compound; space group; theory; remark; predicted volume deformation potential of the minimum direct band gap [eV]
hexagonal Ba3NdSe2O9; P63/m; ML-r2SCAN; 4f levels left out; 0.09
monoclinic C10H8NiN8O2; P21; ML-r2SCAN+rVV10; -; 0.81
trigonal InEuCoF6; P312; ML-r2SCAN+U; -; 2.34
C7H13Cl3SrN2; Cc; ML-r2SCAN+rVV10; -; 0.13
MgSc4Zn2Se9; Fd-3m; ML-r2SCAN; -; 1.34
trigonal NaLaFe(CN)6; P-31c; ML-r2SCAN; -; -2.96
tetragonal Nb2Pd2GaSb; I-42d; ML-r2SCAN; -; -0.45
triclinic C12H11N3OS; P-1; ML-r2SCAN+rVV10; -; 1.07